Estimates, from a fitted model

# ML-estimated thermal conductivity [W m⁻¹ K⁻¹]
KLuTe<sub>2</sub>O<sub>8</sub> = 3.05
TlAuBr4 = 0.430
Ni<sub>2</sub>Ge<sub>3</sub> (nickel germanide) = 33.8
KLaIr2O6 = 2.92
ordered Cd<sub>0.25</sub>Hg<sub>0.75</sub>In<sub>2</sub>Se<sub>4</sub> = 1.17
tellurium diiodide (TeI<sub>2</sub>) = 0.85
Yb2Mo3O12 (space group Pbcn) = 3.11
Sn2Sb2Se5 (space group P-3m1) = 0.69
Sn<sub>0.03</sub>Ti<sub>0.97</sub>O<sub>2</sub> (tin titanium oxide) (space group P4<sub>2</sub>/mnm) = 6.4
LaNi4P12 = 7.9
Nb<sub>4</sub>GeTe<sub>4</sub> = 1.21
Tl<sub>3</sub>Nb<sub>0.2</sub>V<sub>0.8</sub>Se<sub>4</sub> (thallium niobium vanadium selenide) = 0.273
Cu<sub>0.88</sub>Li<sub>0.1</sub>In<sub>0.94</sub>Ga<sub>0.06</sub>Se<sub>2</sub> = 2.47
Li<sub>0.85</sub>H<sub>0.15</sub>PO<sub>3</sub> = 2.02
NiCoSb<sub>2</sub>Se<sub>7</sub> = 1.07
Ba<sub>2</sub>SiTe<sub>2</sub>S<sub>2</sub> = 0.83